Learned estimates of DFT results for possibly hypothetical materials (not calculations):

Calculations on La3Ru2Cu (space group Pnma) with ML-r²SCAN yield an estimated VBM–CBM gap of 0.00 eV.

With ML-r²SCAN+rVV10, we obtain for amorphous Ge64In22Ni14 oxide (remark: a learned potential made the glass) a volumetric mass density of 4.92 g/cm3.

Calculations on TiScSi2 (space group Amm2) with ML-r²SCAN yield a bulk modulus K of 125 GPa.

Calculations on RhTi12In11S48 (space group C2/m) with ML-r²SCAN+U yield a ΔHf of -0.98 eV per atom.

Calculations on amorphous In54Al18Ga16Sb12 oxide with ML-r²SCAN (remark: a learned potential made the glass) yield a DC dielectric constant of 14.0.

Calculations on Na3InN2 (space group Ia-3) with ML-r²SCAN yield a ΔHf of -0.10 eV per atom.

With ML-r²SCAN+rVV10 with HSE06 band edges, we obtain for I4/mcm Mo2B(211) on Fm-3m SrO(100), fit 2 (remark: this method failed a lab check) an n-type Schottky barrier height of 1.66 eV.

With ML-r²SCAN+rVV10, we obtain for the MoSi-terminated A15-structured Mo3Si(001)–W(110) interface (remark: this method failed a lab check) a W_sep of 4.87 J/m^2.

Calculations on the H-terminated diamond(001)–TaRh3 interface with ML-r²SCAN with HSE06 band edges (remark: this method failed a lab check) yield an n-type Schottky barrier height of 4.65 eV.

With ML-HSE06+SOC, we obtain for the AlAs/Ga0.5In0.5As heterojunction on GaP0.375Sb0.625(001) (remark: this method failed a lab check) a VBO (first layer relative to the second layer) of -0.44 eV.

With ML-r²SCAN+rVV10, we obtain for Cs2KBr3 (space group P-3m1) a ΔHf of -2.02 eV per atom.

Calculations on Cu2SiTe2S (space group Imm2) with ML-r²SCAN yield a ΔHf of -0.20 eV per atom.

Calculations on LiMgP (space group P63/mmc) with ML-r²SCAN+rVV10 yield a bulk modulus K of 56 GPa.

With ML-HSE06, we obtain for Cl replacing S in HfGa2S4 (space group P3m1) (remark: further charges may be stable) an ε(+/0) − Ev of 1.40 eV.

With ML-HSE06+SOC, we obtain for the Cd0.5Hg0.5Se/In0.625Al0.375As0.6875Sb0.3125 heterojunction on GaSb(001) (remark: this method failed a lab check) a CBO (second layer relative to the first layer) of 0.79 eV.

Calculations on Zr5In3Ga (space group P63/mcm) with ML-r²SCAN yield an estimated VBM–CBM gap of 0.00 eV.

Calculations on Ca5V3Se12(Se2) (space group P63/m) with ML-HSE06 yield an estimated VBM–CBM gap of 0.00 eV.

Calculations on the (100) surface of NbVCu2Ge2 (space group Cmm2) with ML-r²SCAN yield a vacuum work function of 4.42 eV.

Calculations on MnNa2Ge2Br4Cl6 (space group P-31m) with ML-r²SCAN+rVV10 yield a ΔHf of -1.29 eV per atom.

With ML-r²SCAN, we obtain for Lu5W2Mo2B2 (space group Cmmm) a modulus of rigidity of 55 GPa.

Calculations on magnesium-germanium-sulfur glass (13 at.% Mg, 21 at.% Ge and 66 at.% S) with ML-r²SCAN+D3 (remark: a learned potential made the glass) yield an E_form of -0.51 eV per atom.

With ML-r²SCAN+rVV10, we obtain for LuRh2(100) on Zr3Te(110) (remark: this method failed a lab check) a W_sep of 4.53 J/m^2.

With ML-r²SCAN+rVV10, we obtain for P16.2Hf14.4O69.4 glass (remark: a learned potential made the glass) an E_form of -3.02 eV per atom.

Calculations on gallium-sulfur glass (14 at.% Ga and 86 at.% S) with ML-r²SCAN+rVV10 (remark: a learned potential made the glass) yield an elastic modulus (E) of 14.7 GPa.

With ML-r²SCAN, we obtain for the (310) surface of La2CrO6 (space group C2/c) (from the bulk band edges) an E_vac − E_VBM of 6.65 eV.

With ML-r²SCAN+rVV10, we obtain for SnO(001) on PdSe2(001) (remark: this method failed a lab check) a W_sep of 0.35 J/m^2.

With ML-HSE06, we obtain for a Se vacancy defect in Fe2TlTa2Na2Se7 (space group P212121) (remark: further charges may be stable) an ε(0/-) − Ev of 1.32 eV.

Calculations on CdSiP2 (cadmium silicon diphosphide) (space group P-4m2) (at T = 300 K) with ML-r²SCAN+rVV10 yield a lattice thermal conductivity without isotope scattering of 19.3 W/(m K).

With ML-r²SCAN+rVV10, we obtain for PrMg2(100) on Pd3B(110) (remark: this method failed a lab check) a W_sep of 3.26 J/m^2.

With ML-r²SCAN, we obtain for a neutral Ti vacancy defect in Ti3N7 (space group I4/mmm) (at the Ti-rich extreme) a formation energy of 5.19 eV.

With ML-r²SCAN+rVV10, we obtain for CuIn2PS2 (space group I-4m2) an isotope-pure κph at T = 300 K, averaged over directions (BTE, r2SCAN) of 8.7 W/(m K).

With ML-HSE06, we obtain for Mg11Cu2O13 (space group C2/m) an ε_inf of 3.31.